Machine-learning estimates, not calculations

tugarinovite-structured WO₂(100)–Sr(001) interface | estimated r2SCAN+rVV10 (remark: this method has passed no lab check, and failed one on pairs that react) | W_sep: 1.6 J/m²
KLaO₂(0001) with a Nb(110) overlayer | estimated r2SCAN+rVV10 (remark: this method failed a lab check: work of separation) | W_sep: 0.4 J/m²
HfTe₂(0001) with a NiSi(001) overlayer | estimated r2SCAN+rVV10 | W_sep: 0.7 J/m²
GeS(100) with a HgPo(100) overlayer | estimated r2SCAN+rVV10 (remark: this method failed a lab check: work of separation) | W_sep: 0.4 J/m²
Ta₂B(001) with a TiAl₃(001) overlayer | estimated r2SCAN+rVV10 | W_sep: 4.7 J/m²
BaMg₂P₂(0001) with a TmAu(111) overlayer | estimated r2SCAN+rVV10 (remark: this method failed a lab check: work of separation) | W_sep: 1.5 J/m²
I4/mmm MoSi2(001) on P4/mmm PdHg(101) | estimated r2SCAN+rVV10 | W_sep: 2.6 J/m²
Pt(100) with an YPd₃(110) overlayer | estimated r2SCAN+rVV10 | W_sep: 3.9 J/m²
AgCl(100) with a Hf₃Si₂(111) overlayer | estimated r2SCAN+rVV10 (remark: this method failed a lab check: work of separation) | W_sep: 2.1 J/m²
Pd₅B₂(100) with a Mo₂B(211) overlayer | estimated r2SCAN+rVV10 | W_sep: 3.6 J/m²
LaTaO₄(100) with a NdCd(110) overlayer | estimated r2SCAN+rVV10 (remark: this method failed a lab check: work of separation) | W_sep: 1.6 J/m²
CrO₂(101) with a Cr(110) overlayer | estimated r2SCAN+rVV10 | W_sep: 3.6 J/m²
W₅Si₃(101) with a Nb₅Si₃(101) overlayer | estimated r2SCAN+rVV10 | W_sep: 4.8 J/m²
R-3m RbDyS2(10-14) on I-42d AgAlTe2(110) | estimated r2SCAN+rVV10 | W_sep: 0.6 J/m²
orthorhombic SrZrO₃(001) with an Ag(110) overlayer | estimated r2SCAN+rVV10 (remark: this method failed a lab check: work of separation) | W_sep: 1 J/m²
Be(0001) with a Pt₂Si(100) overlayer | estimated r2SCAN+rVV10 | W_sep: 3.3 J/m²
Zr₂Ni(101) with an IrO₂(110) overlayer | estimated r2SCAN+rVV10 | W_sep: 5.7 J/m²
Fd-3m NdPt2(111) on I4/mcm Pt3Ge(101) | estimated r2SCAN+rVV10 | W_sep: 4 J/m²
Lu(101̄1) with a Mo₂C(101) overlayer | estimated r2SCAN+rVV10 | W_sep: 4.3 J/m²
Ag₃AsSe₃(112̄0) with a MgH₂(110) overlayer | estimated r2SCAN+rVV10 | W_sep: 0.6 J/m²
GaP(110) with a Ca₃BiN(110) overlayer | estimated r2SCAN+rVV10 | W_sep: 0.9 J/m²
Im-3m V(110) on I-42d CuInSe2(110) | estimated r2SCAN+rVV10 (remark: this method failed a lab check: work of separation) | W_sep: 2.7 J/m²
Ar(110) with a Nb₃Pt(110) overlayer | estimated r2SCAN+rVV10 (remark: this method failed a lab check: work of separation) | W_sep: 0.3 J/m²
Sr₂B₂O₅(001) with a ScRh₃(110) overlayer | estimated r2SCAN+rVV10 (remark: this method failed a lab check: work of separation) | W_sep: 1.6 J/m²